# Approximate values from a learned model for possibly hypothetical materials

[ML-r2SCAN+rVV10] melt-quenched amorphous Si–B–O–N (22.5 at.% Si, 16.9 at.% B, 41.2 at.% O and 19.4 at.% N) (remark: a learned potential made the glass): formation energy = -2.1 eV atom⁻¹
[ML-r2SCAN+rVV10] amorphous Nb52Mn48 oxynitride with 30% N (remark: a learned potential made the glass): formation energy = -2.1 eV atom⁻¹
[ML-r2SCAN+rVV10] melt-quenched amorphous Al–Li–Pb–O (24.9 at.% Al, 16.3 at.% Li, 6.7 at.% Pb and 52.2 at.% O) (remark: a learned potential made the glass): formation energy = -2.7 eV atom⁻¹
[ML-DFT (r2SCAN)] amorphous B₃₀Co₂₄Fe₃₄Zr₁₂ (remark: a learned potential made the glass): formation energy = -0.1 eV atom⁻¹
[ML-DFT (r2SCAN)] a-ZrW (atomic ratio Zr:W = 61:39) (remark: a learned potential made the glass): formation energy = 0.2 eV atom⁻¹
[ML-r2SCAN+rVV10] amorphous Ga20Sn80 (remark: a learned potential made the glass): formation energy = 0.1 eV atom⁻¹
[ML-r2SCAN+rVV10] melt-quenched amorphous In–Si–Ta–O (23.6 at.% In, 6.5 at.% Si, 6.2 at.% Ta and 63.8 at.% O) (remark: a learned potential made the glass): formation energy = -2.3 eV atom⁻¹
[ML-r2SCAN+rVV10] melt-quenched amorphous SiN:H (42 at.% Si, 22 at.% N and 36 at.% H, mass density 2.289 g cm⁻³) (remark: a learned potential made the glass): formation energy = -0.3 eV atom⁻¹
[ML-r2SCAN+rVV10] amorphous In38Ga38Sn24 oxide (remark: a learned potential made the glass): formation energy = -1.9 eV atom⁻¹
[ML-r2SCAN+rVV10] melt-quenched amorphous ZrTe (atomic ratio Zr:Te = 33:67) (remark: a learned potential made the glass): formation energy = -0.6 eV atom⁻¹
[ML-r2SCAN+rVV10] melt-quenched amorphous Al–Ga–Sc–O (32.4 at.% Al, 5.2 at.% Ga, 2.4 at.% Sc and 60 at.% O) (remark: a learned potential made the glass): formation energy = -3.1 eV atom⁻¹
[ML-r2SCAN+rVV10] melt-quenched amorphous SiAsSe (atomic ratio Si:As:Se = 50:24:26) (remark: a learned potential made the glass): formation energy = -0.1 eV atom⁻¹
[ML-r2SCAN+rVV10] melt-quenched amorphous Si–Mg–O–N (33.2 at.% Si, 5.4 at.% Mg, 40.5 at.% O and 20.9 at.% N) (remark: a learned potential made the glass): formation energy = -2.2 eV atom⁻¹
[ML-r2SCAN+rVV10] amorphous Sn42Zn37Ga21 oxide (remark: a learned potential made the glass): formation energy = -1.8 eV atom⁻¹
[ML-r2SCAN+rVV10] melt-quenched amorphous In–Mg–Ga–Sn–O (25.3 at.% In, 8.7 at.% Mg, 6.2 at.% Ga, 1.2 at.% Sn and 58.5 at.% O) (remark: a learned potential made the glass): formation energy = -2.0 eV atom⁻¹
[ML-DFT (r2SCAN)] a-FeCoZr (atomic ratio Fe:Co:Zr = 53:24:23) (remark: a learned potential made the glass): formation energy = 0.0 eV atom⁻¹